formula & method & remark & result \\
\hline
hafnium oxide covered by crystalline Ru$_{3}$Zr, with 7 interfacial O atoms per nm² & ML-r2SCAN & a learned potential made the glass & unrelaxed work of separation 3.6 J/m² \\
osmium (0001) coating on disilicon dinitride oxide (110) & ML-r2SCAN+rVV10 with HSE06 band edges & - & electron barrier 4.3 eV \\